# Estimates from a network trained on simulations for materials that may not exist (not first-principles results)

| Formula | Space group | Case | Functional | Remark | Result |
|---|---|---|---|---|---|
| N₃Sc₂V | C2/m, No. 12 | (201̄) surface | ML-DFT-r2SCAN | - | r²SCAN ΔE_ads(H) 0.2 eV |
| niobium trisulphide (NbS₃) | P2₁/c, No. 14 | Cl_{S} center | ML-DD-RSH-CAM | further charges may be stable | (0/1−) CTL above the VBM 0.7 eV |
| Al₂Ba₂CoMnO₁₂ | P1̄, No. 2 | - | ML-DFT-HSE06 | - | estimated bandgap 2.1 eV |
| Co₈₁Zn₁₀Ta₉ glass | - | - | ML-DFT-r2SCAN | a learned potential made the glass | mass density (ρ) 10.0 g/cm^3 |